orthorhombic MgAgSb (magnesium silver antimonide) in Pnma, No. 62 was studied in ML-r²SCAN (remark: without LO-TO splitting), where its top zone-centre optical mode equals 219 cm-1. Ra2GaTaO6 in Pm-3 was studied in ML-r²SCAN (remark: without LO-TO splitting), where its top zone-centre optical mode equals 754 cm-1.